Estimates, from a fitted model

# ML-estimated atomic volume [Å^3]; ML-estimated coefficient of thermal conductivity [W/(m K)]; ML-estimated Debye temperature θ_D [K]
Sr0.2Ba1.8WO5 is 15.32 1.4 310
FeClH2C2NF3 is 13.63 1.8 250
K3PH6O7 is 11.85 0.9 350
Ba3Zn5Fe2O11 is 14.79 2.4 360
SiAgB5ClO11 is 11.57 3.6 530
Cs3Re2Br10O (I4/mmm) is 34.3 0.51 100
Ba2GdC2S6F3 is 21.6 1.0 230
AlInTe is 28.3 19 190